Surrogate-model predictions

Calculations on TiSb₂ (110) (I4/mcm) on top of TaAs₂ (20-1) (C2/m) with surrogate r²SCAN+rVV10 yield a work of separation W_sep of 1.81 J m-2.
Calculations on C (110) (Fd-3m) on top of AgGaTe₂ (110) (I-42d) with surrogate r²SCAN+rVV10 yield a work of separation W_sep of 1.68 J m-2.